{"formula": "amorphous SiO₂/HfO₂ gate stack with 75% Ge–25% Zr oxide dipole layer", "xc": "ML-DFT (r2SCAN)", "remark": "a learned potential made the glass; this method failed a lab check; the HfO2 is largely crystalline", "threshold shift [V]": -0.08}
{"formula": "Cs3K2SnP3", "sg": "P21/c", "xc": "ML-r²SCAN+rVV10", "predicted band gap [eV]": 1.3}
{"formula": "BaSb₂Se₄", "sg": "Pnma, #62", "xc": "ML-r²SCAN+rVV10", "hole mass [m_e]": 1.0}
{"formula": "(001) NaMgZnAlS₄ surface", "sg": "I4̄, #82", "xc": "ML-r²SCAN+rVV10", "surface energy [J/m2]": 0.8}
{"formula": "V₃B₂/Ga₂AsP(110) Schottky contact", "xc": "ML-r²SCAN with HSE06 band edges", "remark": "this method failed a lab check", "electron barrier [eV]": 0.9}
{"formula": "β-Al0.75Ga1.25O3/β-AlIn0.5Ga0.5O3 on β-Al0.25Ga1.75O3(010)", "xc": "an ML model of a dielectric-dependent hybrid with spin–orbit coupling", "remark": "this method failed a lab check", "electron barrier from the first layer into the second [eV]": -0.8}
{"formula": "1L-SnO on an As(0001) electrode", "xc": "ML-r²SCAN+rVV10", "unrelaxed work of separation [J/m²]": 0.2}
{"formula": "amorphous Ge17As18Si17Se48", "xc": "ML-r²SCAN+D3", "remark": "a learned potential made the glass", "formation energy [eV/atom]": -0.2}
{"formula": "zinc iron bismuth oxide (ZnFeBiO₄)", "sg": "Imma, #74", "case": "evaluated at temperature T = 300 K", "xc": "ML-r²SCAN+U", "isotopically pure lattice thermal conductivity [W/(m K)]": 5}
{"formula": "Na₃TiTaSi₃O₁₂", "sg": "Cc, #9", "xc": "ML-DFT (r2SCAN)", "mean lattice thermal conductivity with one isotope of each element at 300 K by the Boltzmann equation in r2SCAN [W/(m K)]": 1.5}
{"formula": "In-Ga-Sn-Ir compound In₃Ga₄SnIr₄", "sg": "P4̄m2, #115", "case": "(112) surface", "xc": "ML-DFT (r2SCAN)", "work function [eV]": 4.5}
{"formula": "YAgSeS", "sg": "Cmm2, #35", "case": "evaluated at temperature T = 300 K", "xc": "ML-DFT (r2SCAN)", "isotopically pure lattice thermal conductivity [W/(m K)]": 1.3}
{"formula": "Pm3̄m VTc(100)/P4̄m2 InGaP₂(001) [zincblende (100)] interface", "xc": "ML-r²SCAN+rVV10 with HSE06 band edges", "remark": "this method failed a lab check", "electron barrier [eV]": 0.9}
{"formula": "AgZnInSe3", "sg": "Cm", "case": "In on Zn's site, in the growth that favours it most", "xc": "ML-r²SCAN+rVV10 with HSE06 band edges", "remark": "further charges may be stable", "formation energy with Fermi level in mid gap [eV]": 0.1}
{"formula": "Si₀.₇₈Ca₀.₁₈Hf₀.₀₄O₁.₈₂ glass", "xc": "ML-r²SCAN+rVV10", "remark": "a learned potential made the glass", "density [g/cm³]": 2.7}
{"formula": "CoIr₂F₆·6H₂O", "sg": "P1̄, #2", "xc": "ML-r²SCAN+U+rVV10", "predicted band gap [eV]": 2.4}
{"formula": "In0.6875Al0.3125As/Hg0.3125Mg0.6875Se on InAs(110)", "xc": "ML-HSE06 with spin–orbit coupling", "remark": "this method failed a lab check", "electron barrier from the first layer into the second [eV]": 0.2}
{"formula": "bismuth copper oxide (BiCu₄O₄)", "sg": "P1̄, #2", "case": "evaluated at temperature T = 300 K", "xc": "ML-DFT (r2SCAN)", "isotopically pure lattice thermal conductivity [W/(m K)]": 2.7}
{"formula": "Pmn21 WTe2(001) on P-3m1 CaMg2Sb2(0001)", "xc": "ML-r²SCAN+rVV10 with HSE06 band edges", "remark": "this method failed a lab check", "electron barrier [eV]": 1.4}
{"formula": "(111) Sc₁₉Ti₁₄BeNiN₃₃ surface", "sg": "P4/mmm, #123", "xc": "ML-DFT (r2SCAN)", "surface energy [J/m2]": 1.6}
{"formula": "Nb₀.₇₁Mg₀.₂₉OxNy glass (N/(N+O) = 0.19)", "xc": "ML-r²SCAN with HSE06's shift", "remark": "a learned potential made the glass; this method failed a lab check", "predicted Tauc gap [eV]": 3.6}
{"formula": "nickel zinc nitride (Ni₃Zn₂N)", "sg": "Cmmm, #65", "xc": "ML-DFT (r2SCAN)", "formation energy [eV/atom]": -0.1}
{"formula": "Nb/O-terminated diamond(100) Schottky contact", "xc": "ML-r²SCAN with HSE06 band edges", "remark": "this method failed a lab check", "electron barrier [eV]": 3.4}
{"formula": "P4₂/nmc ZrO₂(101) deposited on C2/c Lu₂SiO₅(111̄)", "xc": "ML-r²SCAN+rVV10", "remark": "this method failed a lab check", "work of separation [J/m²]": 1.7}
{"formula": "Al₁₇Zn₇InSi₇N₃₂", "sg": "P1̄, #2", "xc": "ML-HSE06 with spin-orbit coupling where it matters, averaged at 300 K, over all directions", "mean hole mass in HSE06 [mₑ]": 2.1}
{"formula": "CsUI6", "sg": "R-3", "xc": "ML-r²SCAN+U+rVV10", "predicted band gap [eV]": 1.2}
{"formula": "strontium scandium silicide (Sr₂ScSi₆)", "sg": "P6/mmm, #191", "xc": "ML-DFT (r2SCAN)", "predicted band gap [eV]": 0.0}
{"formula": "Im3̄m Cs(110) deposited on P6₃mc CdS(101̄0)", "xc": "ML-r²SCAN+rVV10", "remark": "this method failed a lab check", "work of separation [J/m²]": 0.8}
{"formula": "PbTiO₃/SrₓPb₁₋ₓSnO₃ (x = 0.5) heterojunction, (001) orientation, at the in-plane lattice constant of SrTiO₃", "xc": "an ML model of a dielectric-dependent hybrid with spin–orbit coupling", "remark": "this method failed a lab check", "electron barrier from the first layer into the second [eV]": 0.5}
{"formula": "YRh₅/6H-SiC(0001) Schottky contact", "xc": "ML-r²SCAN with HSE06 band edges", "remark": "this method failed a lab check", "electron barrier [eV]": 1.1}
{"formula": "Nb₀.₅Ti₀.₂₇W₀.₁₇Si₀.₀₆O₂.₄₂ glass", "xc": "ML-r²SCAN with HSE06's shift", "remark": "a learned potential made the glass; this method failed a lab check", "predicted Tauc gap [eV]": 4.1}
{"formula": "Ni(111) deposited on BaF₂(110) (fluorite structure)", "xc": "ML-r²SCAN+rVV10 with HSE06 band edges", "electron barrier [eV]": 3.7}